ML estimates for known or invented materials (not simulated directly):

## FeCoRhZn (I4/mmm)
ML-DFT-r2SCAN results
bulk modulus: 188 GPa